These notes report only estimates from a machine-learned model of what the named methods would give, not calculations or measurements. Some random noise has been added.

What does surrogate DFT (r2SCAN) give for the work of separation after relaxation of a layer of Sr(001) on a substrate of Ti-terminated Ti5Si3(0001) with S impurities at 9.1e14 cm⁻² sandwiched between them (remark: not checked against measurements)? about 0.8 J m⁻².
If you need the impurity-modified work of separation for the TiN(001)/quartz-structured SiO2(0001) interface with Al at 0.42 monolayer coverage (remark: not checked against measurements), surrogate DFT (r2SCAN) gives 0.3 J m⁻².
For Nb(110) bonded to LiF(110) with 6.0e14 P atoms per square centimetre in between (remark: not checked against measurements), we find the surrogate DFT (r2SCAN) work of separation (relaxed, with the impurity staying on whichever surface gives the lower energy) to be 0.0 J m⁻².
For reference, the surrogate r2SCAN+rVV10 work of separation for the Al3Sc(111)-on-Zr-terminated ZrB2(0001) interface carrying C at an areal density of 2.7 nm^-2 (remark: this method has passed no lab check, and failed one on pairs that react) is about 3.8 J m⁻².
Entry for the interface between Cr(110) and WB(112) containing N at 5.2 atoms per nm² (remark: not checked against measurements): surrogate DFT (r2SCAN) separation energy per unit area (after relaxation, impurity kept on the side that minimizes the energy) = about 2.91 J m⁻².
The surrogate r2SCAN+rVV10 prediction for the work of separation of the Cu(111)/V2O5(001) stack with P at 2.4 atoms per nm² between the layers (remark: this method failed a lab check: a work of adhesion's change between two substrates) is 0.70 J m⁻².
